Estimates, from a fitted model

For each compound: ML-estimated highest phonon frequency [cm-1]; ML-estimated enthalpy of formation from the elements [eV/atom]; ML-estimated polycrystalline bulk modulus [GPa]; ML-estimated Debye temperature [kelvins]
Pd(OH)2: 2669 -0.84 60 330
AgBi(SbSe3)2: 210 -0.23 40 160
Sr2MgTeO6 (Fm-3m, cubic): 797 -2.66 140 510
InGe: 187 0.03 48 200
Zr4InN3: 527 -1.57 190 460
Rb2Cu3Br8: 237 -0.99 13 130
TaPd: 194 -0.34 210 290
SbTeCl: 224 -0.45 26 160
EuIr4Sb12: 218 -0.45 100 240
RbPtC2: 2142 0.03 43 210
Ca0.25Sr1.75Fe0.97V0.89O6 (C2/m): 805 -2.75 140 470
MgSb: 243 -0.37 42 250
AuSI7: 313 0.01 11 94
KNbGe3O9: 988 -2.20 60 390
Zr2S2P: 381 -1.72 59 310
K2La5Sn3P4I3: 279 -1.35 35 200